Rough figures, taken from calculations and perturbed at random

{"formula": "ordered zinc-blende In0.5Ga0.5As", "case": "migration of the Ta interstitial, 2+ charge state, unpaired electrons: 1", "xc": "approximate r²SCAN", "remark": "The search reached its limit of time before it had tried every likely hop, so a lower path is likelier than usual", "2D migration barrier in the (0 0 1) plane [eV]": 0.9}
{"formula": "zinc-blende aluminium arsenide", "case": "diffusion of the Si_Al-Va_Al complex, 2- charge state", "xc": "approximate r²SCAN", "3D migration barrier [eV]": 2.7}
{"formula": "C", "sg": "Fd-3m", "case": "As migration by the interstitial mechanism, diamond-cubic, charge +1, unpaired electrons: 2", "xc": "approximate r²SCAN", "remark": "If the spin changes on the way, to 0 unpaired electrons, the barrier in r2SCAN could be as low as 7.98 eV; If the spin changes on the way, to 0 unpaired electrons, the barrier in HSE06 could be as low as 7.86 eV", "3D migration barrier [eV]": 8.6}
{"formula": "CaF2", "sg": "Fm-3m", "case": "Zr migration by the interstitial mechanism, fluorite-type, charge +2, unpaired electrons: 2", "xc": "approximate HSE06", "remark": "r2SCAN's barrier changed by -0.58 eV from the smaller supercell to the larger, so it may not be converged in the cell's size; The lowest form's or the saddle's largest moves, in the smaller cell and then in HSE06, add up to over 0.8 Å, so HSE06's value is less sure", "3D migration barrier [eV]": 3.13}
{"formula": "YOF", "sg": "R-3m", "case": "In migration by the interstitial mechanism, rhombohedral, charge +3", "xc": "approximate r²SCAN", "remark": "r2SCAN's barrier changed by +0.36 eV from the smaller supercell to the larger, so it may not be converged in the cell's size; In r2SCAN the search met a form with two or more host atoms on other elements' sites, 3.2 eV under the path's top; The lowest form's or the saddle's largest moves, in the smaller cell and then in HSE06, add up to over 0.8 Å, so HSE06's value is less sure", "2D migration barrier in the (0 0 1) plane [eV]": 3.89}
{"formula": "orthorhombic yttrium(III) fluoride", "case": "migration of the Si interstitial, 4+ charge state", "xc": "approximate r²SCAN", "remark": "1 of the search's elastic bands or relaxations gave no result, which could hide a lower path", "migration barrier along [0 1 0] [eV]": 2.1}
{"formula": "tetragonal zirconium(IV) oxide", "case": "migration of the Al interstitial, 3+ charge state", "xc": "approximate r²SCAN", "remark": "1 of the search's elastic bands or relaxations gave no result, which could hide a lower path; The r2SCAN search in 96 sites also met a path whose top is at only about 2.1 eV", "2D migration barrier in the (0 0 1) plane [eV]": 3.05}
{"formula": "wurtzite beryllium monoxide", "case": "migration of the Ru interstitial, 1+ charge state, unpaired electrons: 1", "xc": "approximate r²SCAN", "2D migration barrier in the (0 0 1) plane [eV]": 1.1}
{"formula": "wurtzite gallium mononitride", "case": "migration of the Pt interstitial, neutral charge state", "xc": "approximate r²SCAN", "2D migration barrier in the (0 0 1) plane [eV]": 0.48}
{"formula": "bulk 2H-tungsten(IV) selenide", "case": "migration of the Mo interstitial, 2+ charge state, unpaired electrons: 4", "xc": "approximate r²SCAN", "remark": "r2SCAN's barrier changed by -0.13 eV from the smaller supercell to the larger, so it may not be converged in the cell's size", "2D migration barrier in the (0 0 1) plane [eV]": 1.11}
{"formula": "zinc-blende ZnSe", "case": "migration of the Li interstitial, 1+ charge state", "xc": "approximate HSE06", "3D migration barrier [eV]": 0.57}
{"formula": "zinc-blende indium monophosphide", "case": "migration of the K interstitial, 1+ charge state", "xc": "approximate HSE06", "3D migration barrier [eV]": 1.42}